Machine-learning estimates, not calculations

Crystal, Symmetry, Case, Method, Result
HfZrO4, Pc, "Re on Zr's site next to interstitial Li, an ordered alloy", estimated HSE06, "binding energy E_b (Re_Zr²⁻ + Liᵢ¹⁺ ⇌ (Re_Zr-Liᵢ)¹⁻, isolated defects minus complex) 0.76 eV"
alpha-Al₂O₃, -, F_O–Oᵢ complex, ML-estimated HSE06, "binding energy E_b (neutral pair from neutral constituents, isolated defects minus complex) 4.56 eV"
2H-WS₂, -, Se_S–Wᵢ complex, ML-predicted HSE06, "binding energy E_b (Se_S⁰ + Wᵢ¹⁻ ⇌ (Se_S-Wᵢ)¹⁻, isolated defects minus complex) 0 eV"
wurtzite BeO, P63mc, Y on Be's site next to interstitial F, ML-predicted HSE06, "binding energy E_b (Y_Be¹⁻ + Fᵢ¹⁻ ⇌ (Y_Be-Fᵢ)²⁻, isolated defects minus complex) 2.24 eV"
zinc-blende GaAs, "F-43m, #216", Mg_Ga–P_As complex, surrogate HSE06, "binding energy E_b (Mg_Ga¹⁻ + P_As⁰ ⇌ (Mg_Ga-P_As)¹⁻, isolated defects minus complex) 0.19 eV"
monoclinic ZrO₂, "P2₁/c, #14", Si_Zr–W_Zr complex, estimated HSE06, "binding energy E_b (n-type limit, E_F = E_c, isolated defects minus complex) -0.26 eV"
α-quartz SiO₂, -, V_Si–Cuᵢ complex, estimated HSE06, "binding energy E_b (neutral pair from neutral constituents, isolated defects minus complex) 6.6 eV"
4H-SiC, "P6₃mc, #186", Te_C–Cᵢ complex, ML-predicted HSE06, "binding energy E_b (Te_C²⁺ + Cᵢ²⁺ ⇌ (Te_C-Cᵢ)⁴⁺, isolated defects minus complex) -1.93 eV"
β-Ga₂O₃, -, Ta_Ga–W_Ga complex, ML-HSE06, "binding energy E_b (Ta_Ga²⁺ + W_Ga¹⁺ ⇌ (Ta_Ga-W_Ga)³⁺, isolated defects minus complex) -0.61 eV"
Si-I, -, Be_Si–Ga_Si complex, estimated HSE06, "binding energy E_b (neutral pair from neutral constituents, isolated defects minus complex) 0.3 eV"
zincite (ZnO), -, Si_Zn–Clᵢ complex, ML-predicted HSE06, "binding energy E_b (Si_Zn²⁺ + Clᵢ¹⁺ ⇌ (Si_Zn-Clᵢ)³⁺, isolated defects minus complex) -1.17 eV"
CuAu-I ordered InGaAs₂, -, "In_Ga–Mg_In complex, alloy with ordered site occupancy", estimated HSE06, "binding energy E_b (neutral pair from neutral constituents, isolated defects minus complex) -0.02 eV"
diamond (C), -, F_C–Niᵢ complex, surrogate HSE06, "binding energy E_b (F_C¹⁻ + Niᵢ⁰ ⇌ (F_C-Niᵢ)¹⁻, isolated defects minus complex) 4.15 eV"
zinc-blende SiGe, F-43m, "Be on Ge's site next to P on Si's site, an ordered alloy", ML-estimated HSE06, "binding energy E_b (Be_Ge²⁻ + P_Si¹⁺ ⇌ (Be_Ge-P_Si)¹⁻, isolated defects minus complex) 0.92 eV"
alpha-GaN, -, Si_Ga–Y_Ga complex, ML-predicted HSE06, "binding energy E_b (n-type limit, E_F = E_c, isolated defects minus complex) 0.14 eV"
rutile SnO2, P42/mnm, vacancy of Sn next to interstitial Ni, ML-HSE06, "binding energy E_b (neutral pair from neutral constituents, isolated defects minus complex) 4.92 eV"
zinc-blende InP, -, La_In–Mn_In complex, ML-estimated HSE06, "binding energy E_b (La_In⁰ + Mn_In¹⁺ ⇌ (La_In-Mn_In)¹⁺, isolated defects minus complex) 0.2 eV"
orthorhombic HfO₂, "Pca2₁, #29", Be_Hf–N_O complex, surrogate HSE06, "binding energy E_b (Be_Hf²⁻ + N_O¹⁺ ⇌ (Be_Hf-N_O)¹⁻, isolated defects minus complex) 1.33 eV"
bixbyite In2O3, Ia-3, interstitial H next to interstitial H, ML-estimated HSE06, "binding energy E_b (n-type limit, E_F = E_c, isolated defects minus complex) -0.28 eV"
2H-MoS2, P63/mmc, Mo on S's site next to a vacancy of Mo, ML-HSE06, "binding energy E_b (Mo_S⁰ + V_Mo¹⁻ ⇌ (Mo_S-V_Mo)¹⁻, isolated defects minus complex) 2.53 eV"
anatase TiO₂, -, B_Ti–Zr_Ti complex, ML-predicted HSE06, "binding energy E_b (neutral pair from neutral constituents, isolated defects minus complex) 0.12 eV"
zinc-blende CdTe, F-43m, Mg on Cd's site next to N on Te's site, ML-estimated HSE06, "binding energy E_b (Mg_Cd⁰ + N_Te¹⁻ ⇌ (Mg_Cd-N_Te)¹⁻, isolated defects minus complex) 0.32 eV"
monoclinic InGaZnO₄, "P2/m, #10", "Nb_Ga–V_Ga complex, alloy with ordered site occupancy", ML-predicted HSE06, "binding energy E_b (Nb_Ga²⁺ + V_Ga³⁻ ⇌ (Nb_Ga-V_Ga)¹⁻, isolated defects minus complex) 2.76 eV"
wurtzite AlN, -, Mn_Al–Cᵢ complex, ML-predicted HSE06, "binding energy E_b (Mn_Al¹⁻ + Cᵢ¹⁺ ⇌ (Mn_Al-Cᵢ)⁰, isolated defects minus complex) 1.67 eV"
CaF2, Fm-3m, Ni on Ca's site next to interstitial Co, ML-estimated HSE06, "binding energy E_b (Ni_Ca⁰ + Coᵢ¹⁺ ⇌ (Ni_Ca-Coᵢ)¹⁺, isolated defects minus complex) 0.81 eV"
zinc-blende GaP, -, Sn_Ga–Cᵢ complex, ML-HSE06, "binding energy E_b (Sn_Ga¹⁺ + Cᵢ⁰ ⇌ (Sn_Ga-Cᵢ)¹⁺, isolated defects minus complex) 0.15 eV"
2H-WSe₂, "P6₃/mmc, #194", Ba_W–Sc_W complex, surrogate HSE06, "binding energy E_b (neutral pair from neutral constituents, isolated defects minus complex) 1.49 eV"
cubic BN, "F-43m, #216", Se_N–Mnᵢ complex, ML-HSE06, "binding energy E_b (E_F = E_v + E_g/2, isolated defects minus complex) -0.62 eV"
cubic BAs, -, In_B–W_B complex, estimated HSE06, "binding energy E_b (In_B⁰ + W_B²⁺ ⇌ (In_B-W_B)²⁺, isolated defects minus complex) 0.03 eV"
HfSiO4, I41/amd, Ga on Si's site next to Sc on Si's site, ML-predicted HSE06, "binding energy E_b (Ga_Si¹⁺ + Sc_Si¹⁺ ⇌ (Ga_Si-Sc_Si)²⁺, isolated defects minus complex) 0.38 eV"
B1 MgO, -, B_Mg–P_O complex, estimated HSE06, "binding energy E_b (B_Mg¹⁺ + P_O³⁺ ⇌ (B_Mg-P_O)⁴⁺, isolated defects minus complex) 2.62 eV"